# Properties predicted by machine learning (not calculations)

We ran ML-DD-RSH-CAM on a substitutional W impurity at the Ta site (W(Ta)) in Ta7BiO19 [No. 188] (remark: further charges may be stable) and found that its (0/+) donor level above the valence band is 3.54 eV.

We ran ML-HSE on Cr on O's site in SrSnO3 [I4/mcm] (remark: further charges may be stable) and found that its (0/+) donor level above the valence band is 2.94 eV.

When a substitutional Li impurity at the Mg site (Li(Mg)) in HfMgN2 [No. 141] is calculated with ML-r²SCAN with HSE06 band edges (remark: further charges may be stable), the (0/+) donor level above the valence band is 0.01 eV.

We ran ML-HSE on a native P interstitial (P(i)) in LiNa2P7 [No. 2] (remark: further charges may be stable) and found that its (0/+) donor level above the valence band is 0.94 eV.